ML estimates for real and hypothetical materials.

crystalline Pd3Zr on amorphous Al2O3 by ML-r2SCAN meta-GGA (remark: a learned potential made the glass; this method failed a lab check) → eWF 4.34 eV
ε-GaSe(0001) on a C15 YNi2(111) substrate by ML-r2SCAN+rVV10 (remark: this method failed a lab check) → work of separation (WoS) 1.66 J m⁻²